Estimated by a model fitted to DFT

compound  symmetry  case  functional  remark  result
ZnSe  F-43m  S hopping via vacancies, zinc-blende, on Se's site, paired with a vacancy of Se, charge 0  ML-predicted r2SCAN  -  diffusion barrier 2.25 eV
wurtzite AlN  P63mc  nearest-neighbour pair of one As atom in place of a host Al atom and substitutional C on the N site  estimated HSE06  -  binding energy (attraction positive) for As_Al(0) + C_N(-1) → As_Al–C_N(-1) 0.95 eV
alpha-Al2O3  -  one Re atom in place of a host Al atom directly beside interstitial Cr  ML-predicted HSE06  -  neutral binding energy 1.66 eV
SiC  P63mc  Mg substituting Si and migrating via a Si vacancy in the 0 charge state, 4H  ML-r2SCAN  -  migration barrier 5.22 eV
monoclinic ZrO2  P21/c  first-neighbour pair formed by the C-on-O substitution and an interstitial N atom  surrogate HSE06  -  fixed-charge binding energy (q = -4) -0.76 eV
HfO2  Pca21  interstitial Fe diffusion, polar orthorhombic, charge +1  estimated HSE06  -  migration barrier 2.3 eV
anatase TiO2  I41/amd  interstitial Cr next to interstitial Na  ML-predicted HSE06  -  binding energy (positive if they attract) (Cr_i(+3) + Na_i(+1) → Cr_i–Na_i(+4)) -0.19 eV
hexagonal La2O3  -  vacancy of La next to interstitial Cr  ML-HSE06  shallow levels aren't counted  position of the -2/-3 level above the VBM 4.46 eV
wurtzite ZnO  -  F at an interstitial site as a nearest neighbour of the Li interstitial  estimated HSE06  -  reaction energy gain for F_i(0) + Li_i(+1) → F_i–Li_i(+1) 0.39 eV
wurtzite BeO  -  substitutional Ga on the Be sublattice next to Hf replacing a Be atom  ML-predicted HSE06  shallow levels aren't counted  +3/+1 transition level relative to the CBM (downward) 4.25 eV
bulk 2H-WSe2  -  Ta at a site normally held by W adjacent to the Ge_W substitutional defect  ML-estimated HSE06  -  fixed-charge binding energy (q = -3) -0.92 eV
h-BN  P63/mmc  Cl_i interstitial paired with a H interstitial  surrogate HSE06  -  defect-pair binding energy for Cl_i(-1) + H_i(-1) → Cl_i–H_i(-2) -0.11 eV
HfZrO4  Pc  Be on Hf's site next to Sc on Hf's site, an ordered alloy  ML-HSE06  -  binding energy of the pair in charge state -1 0.86 eV
InGaZnO4  P2/m  H_i defect and substitutional Sn on the In site on neighbouring sites, an ordered alloy  estimated HSE06  -  complex binding energy with E_F at the valence band's top -0.39 eV
β-Ga2O3  -  Ta_Ga-Li_i complex  estimated HSE06  -  binding energy of the complex formed via Ta_Ga(0) + Li_i(+1) → Ta_Ga–Li_i(+1) 0.12 eV
rock-salt MgO  -  C_O-K_i pair  surrogate HSE06  shallow levels aren't counted  transition level above valence band (+3/+2) 1.88 eV
hafnon, HfSiO4  -  N-on-O substitution as a nearest neighbour of a single C atom replacing O  ML-estimated HSE06  -  complex binding energy with E_F at the valence band's top -3.24 eV
wurtzite GaN  P63mc  nearest-neighbor pair of interstitial hydrogen and yttrium replacing a gallium atom  ML-HSE06  -  binding energy (positive if they attract) (between neutral defects) 0.54 eV
rutile SnO2  P42/mnm  missing Sn atom beside Cl at an O site  surrogate HSE06  -  binding energy (positive if they attract) (Cl_O(+1) + v_Sn(-4) → Cl_O–v_Sn(-3)) 3.44 eV
β-Si3N4  -  Ti on the Si site paired with a Fe_i interstitial  surrogate HSE06  -  binding energy (positive if they attract) (between neutral defects) 0.97 eV
bixbyite Y2O3  -  nearest-neighbour pair of F at a site normally held by O and P at a site normally held by Y  ML-estimated HSE06  shallow levels aren't counted  energy of the -1/-3 transition below the conduction band bottom 0.79 eV
cubic BAs  F-43m  Li_i interstitial beside Be replacing a B atom  ML-HSE06  -  binding energy associated with Be_B(-1) + Li_i(+1) → Be_B–Li_i(0) 0.71 eV
Si2N2O  -  +2 state of the Pd interstitial, orthorhombic  ML-predicted r2SCAN  -  migration barrier 0.55 eV
zinc-blende GaAs  F-43m  Si occupying one As site in the first coordination shell of the Mn-on-Ga substitution  surrogate HSE06  shallow levels aren't counted  transition level below conduction band (0/-1) 0.88 eV
cubic Sc2O3  Ia-3  Re on Sc's site next to Si on Sc's site  ML-predicted HSE06  shallow levels aren't counted  transition level above valence band (+3/+2) 3.07 eV
bixbyite In2O3  Ia-3  I on the O sublattice directly beside a single O vacancy  ML-HSE06  -  complex binding energy for total charge +1 0.38 eV
alpha-quartz SiO2  P3221  complex of carbon in place of one oxygen atom and an O_i interstitial  ML-predicted HSE06  shallow levels aren't counted  (+1/0) level measured from the valence band maximum 2.73 eV
ZrSiO4  I41/amd  Ge-on-Zr substitution in the first coordination shell of a single Mg atom replacing Si  surrogate HSE06  -  binding energy at E_F = mid-gap 0.61 eV
silicon  -  Ga substituting for Si directly beside Ag occupying one Si site  ML-predicted HSE06  -  binding energy with the Fermi level at the conduction band's bottom 0.29 eV
In0.5Ga0.5As, with In and Ga in alternate (001) planes (the real alloy is mostly random)  -  Nb on In's site next to S on As's site  ML-HSE06  -  fixed-charge binding energy (q = +1) 0.27 eV
quartz-type GeO2  -  N occupying one O site immediately neighbouring S substituting for O  estimated HSE06  -  energy released by the reaction N_O(-1) + S_O(0) → N_O–S_O(-1) 0.34 eV
2H-WS2  -  complex of substitutional niobium on the tungsten sublattice and zinc at a tungsten site  ML-HSE06  -  binding energy for all-neutral constituents 0.27 eV